Rough figures, taken from calculations and perturbed at random

| compound | space group | system | theory | remark | result |
|---|---|---|---|---|---|
| 4H-SiC | - | mobile interstitial Fe in the 0 charge state, unpaired electrons: 2 | approximate r2SCAN | - | migration barrier (within the (0 0 1) plane) 1.64 eV |
| cuprite Cu2O | - | H in interstitial configuration in the +1 charge state | approximate HSE06 | - | kinetic barrier to long-range diffusion (in all three dimensions) 0.16 eV |
| BAs | F-43m | vanadium migration by the interstitial mechanism, zinc-blende, charge +1, unpaired electrons: 2 | approximate r2SCAN meta-GGA | - | migration barrier for 3D diffusion 2.42 eV |
| rock-salt TiN | - | substitutional P on the N sublattice diffusing with a N vacancy | approximate r2SCAN | - | rate-limiting migration barrier (in all three dimensions) 3.49 eV |
| In2O3 | Ia-3 | migration of interstitial Mo, bixbyite, charge +3, unpaired electrons: 3 | approximate r2SCAN | At the lowest form or the saddle a carrier is only weakly bound, and spreads over much of the supercell | hopping barrier for long-range diffusion (in all three dimensions) 2.36 eV |
| ZnS | - | interstitial As atom in the +1 charge state, zinc-blende | approximate HSE06 | - | hopping barrier for long-range diffusion (in all three dimensions) 1.15 eV |
| ZrO2 | - | +4 state of the interstitial Ti atom, monoclinic | approximate HSE06 | - | migration enthalpy (along [1 0 1]) 2.26 eV |
| Si2N2O | Cmc21 | La_i^+3, orthorhombic | approximate HSE06 | - | diffusion barrier (along [0 0 1]) 1.93 eV |
| GaAs | - | substitutional S on the As sublattice diffusing with a As vacancy in the +2 charge state, zinc-blende | approximate r2SCAN | The guest and the vacancy have formal charges of one sign, so they may repel, and be kept together only by the definition | energy barrier for diffusion (excluding formation) (in all three dimensions) 2.09 eV |
| GeO2 | P42/mnm | Br migration by the interstitial mechanism, rutile, charge +1 | approximate r2SCAN | - | long-range migration barrier (along [0 0 1]) 0.98 eV |
| wurtzite GaN | - | +3 state of Ti atom at an interstitial site, unpaired electrons: 1 | approximate r2SCAN | - | migration barrier (within the (0 0 1) plane) 1.57 eV |
| MgO | Fm-3m | interstitial B in the -1 charge state, rock-salt, unpaired electrons: 2 | approximate HSE06 | - | diffusion barrier (in all three dimensions) 3.17 eV |
| Ga2O3 | - | Al(Ga) diffusing via V(Ga) in the -3 charge state, β-phase | approximate r2SCAN | r2SCAN's barrier changed by -0.31 eV from the smaller supercell to the larger, so it may not be converged in the cell's size | migration energy (along [0 1 0]) 1.78 eV |
| boron nitride | F-43m, No. 216 | migration of the vanadium interstitial, zinc-blende, +2 charge state, unpaired electrons: 3 | approximate r2SCAN meta-GGA | If the spin changes on the way, to 1 unpaired electrons, the barrier in r2SCAN could be as low as 1.42 eV; If the spin changes on the way, to 1 unpaired electrons, the barrier in HSE06 could be as low as 1.44 eV | migration barrier for 3D percolation 2.38 eV |
| rhombohedral LaAlO3 | - | Ti interstitial in charge state +2 | approximate r2SCAN | At the highest saddle the closed shell isn't the lowest electronic state; If the spin changes on the way, to 2 unpaired electrons, the barrier in r2SCAN could be as low as 0.64 eV; If the spin changes on the way, to 2 unpaired electrons, the barrier in HSE06 could be as low as 0.59 eV | rate-limiting migration barrier (along [1 2 -1]) 1.55 eV |
| Al2O3 | - | interstitial Zn atoms with charge +2, θ-phase | approximate r2SCAN | - | hopping barrier for long-range diffusion (along [0 1 0]) 0.84 eV |